ML estimates for possibly hypothetical materials (not calculations)

| compound | symmetry | functional | constringence |
|---|---|---|---|
| CdCl4CsTl2 | P2/m, monoclinic | ML-r2SCAN+rVV10 shifted to the HSE06 gap | 18.2 |
| AsBr10PSr8 | C2/m, monoclinic | ML-r2SCAN+rVV10 shifted to the HSE06 gap | 10.5 |
| BaCaMoF7 | P-1 | ML-r2SCAN+U shifted to the HSE06 gap | 66 |
| C7H5I2O2Re | P6_3, hexagonal | ML-r2SCAN+rVV10 shifted to the HSE06 gap | 11.8 |
| Cl9K3Mg2Mn | P-3m1, trigonal | ML-r2SCAN+U+rVV10 shifted to the HSE06 gap | 47.4 |
| C7H16N2O4S | P-1, triclinic | ML-r2SCAN+rVV10 shifted to the HSE06 gap | 60.6 |
| BaLuO6RbSe | F-43m, cubic | ML-r2SCAN shifted to the HSE06 gap | 37.9 |
| F12Ga2MnRb2Sn | P6_3mc, hexagonal | ML-r2SCAN+U shifted to the HSE06 gap | 49.3 |
| Cl6CsRuV | P312, trigonal | ML-r2SCAN+U shifted to the HSE06 gap | 11.3 |
| MnNi2O5V2 | P6_3/mmc, hexagonal | ML-r2SCAN+U shifted to the HSE06 gap | 8.0 |
| AlBa2FeO5 | Imma, orthorhombic | ML-r2SCAN shifted to the HSE06 gap | 25.9 |
| C9H5Cl2NO | P2/c | ML-r2SCAN+rVV10 shifted to the HSE06 gap | 14.9 |
| GeNa4Se4 | Pnma, orthorhombic | ML-r2SCAN+rVV10 shifted to the HSE06 gap | 10.4 |
| PbGa12O19 | P63/mmc | ML-r2SCAN shifted to the HSE06 gap | 36.0 |
| Lu2Zn2O5 | Pna21 | ML-r2SCAN shifted to the HSE06 gap | 38.5 |
| Mg31NiO32 | Pm-3m, cubic | ML-r2SCAN+U+rVV10 shifted to the HSE06 gap | 66 |